According to ML-r2SCAN, TlCu2NbS4 (#40) has a largest longitudinal piezoelectric stress constant of 0.53 C/m².
According to ML-r2SCAN, BaSiGa2Se6 (#1) has a largest longitudinal piezoelectric stress constant of 0.60 C/m².
According to ML-r2SCAN, GeOSe (P213) has a largest longitudinal piezoelectric stress constant of 0.15 C/m².
According to ML-r2SCAN, Cs2CdV2O6F2 (#8) has a largest longitudinal piezoelectric stress constant of 0.80 C/m².
According to ML-r2SCAN, Zr3P2W6O26 (#31) has a largest longitudinal piezoelectric stress constant of 0.38 C/m².
According to ML-r2SCAN, LaScTe2S (P4mm) has a largest longitudinal piezoelectric stress constant of 0.57 C/m².
According to ML-r2SCAN, Lu2WSe3O13 (#149) has a largest longitudinal piezoelectric stress constant of 0.23 C/m².
According to ML-r2SCAN, Te3PS4 (#31) has a largest longitudinal piezoelectric stress constant of 0.39 C/m².
According to ML-r2SCAN, GdGe2NbO8 (#119) has a largest longitudinal piezoelectric stress constant of 0.49 C/m².
According to ML-r²SCAN+rVV10 and r²SCAN, BaV2F12 (#5) has a largest longitudinal piezoelectric stress constant of 0.08 C/m².
According to ML-r²SCAN+rVV10 and r²SCAN, GeSe3 (P1) has a largest longitudinal piezoelectric stress constant of 0.31 C/m².
According to ML-r2SCAN, Li2MoO3(SeO3) (#198) has a largest longitudinal piezoelectric stress constant of 0.33 C/m².